Properties predicted by machine learning for real and hypothetical materials (not calculations)

crystal, space group, case, theory, remark, result
KNiSbS₄, P4₂/mnm, -, ML-r²SCAN+rVV10, without LO-TO splitting, top zone-centre optical mode 416 1/cm
Hf₁₁ZrS₉, Pmc2₁, "neutral Hf vacancy defect, Hf-rich", ML-DFT-r2SCAN, -, defect formation energy 1.39 eV
Y35Ti4C7S29, I4/m, -, ML-DFT-r2SCAN, -, bulk resistivity at room temperature 68 μΩ-cm
In₃GaO₆, Ia3̄, "Si at the Ga position, in the growth regime where the defect forms most readily", ML-r²SCAN with HSE06 band edges, further charges may be stable, defect formation enthalpy with the Fermi energy at midgap -0.19 eV
GeSiAsP, P3m1, at 300 K, ML-r²SCAN+rVV10, -, isotopically pure κph 47 W/(m K)
Ba5Nb4Bi6Ru15O5, P1, -, ML-DFT-r2SCAN, -, predicted band gap 0.00 eV
amorphous Se84Al16 oxynitride with 49% N, -, -, ML-r²SCAN+rVV10, a learned potential made the glass, elastic modulus (E) 42.3 GPa
Sc3Ag4Sb2, Cccm, (112) surface, ML-r²SCAN+rVV10, -, surface formation energy 1.18 J/m²
(201) AlIn₁₅As₈P₈ surface, C2, -, ML-DFT-r2SCAN, -, surface formation energy 0.71 J/m²
SrScCuO₄, P1̄, -, "ML-r²SCAN, quasi-harmonic to first order", -, r²SCAN orientation-averaged coefficient of linear thermal expansion at 300 K 10.0 ×10⁻⁶ K⁻¹
W (111) contact to 1L-WSe₂, -, -, ML-r²SCAN+rVV10 with HSE06 band edges, this method failed a lab check, n-type Schottky barrier height 0.70 eV
amorphous 33.3Al₂O₃-51.9SiO₂-14.8K₂O (mol%), -, -, ML-r²SCAN+rVV10, a learned potential made the glass, elastic modulus (E) 63 GPa